Estimates from a network trained on simulations for possibly hypothetical materials:

## Ba4Sc4AlPt7 (No. 83)
ML-DFT-r2SCAN results
formation energy: -1.0 eV/atom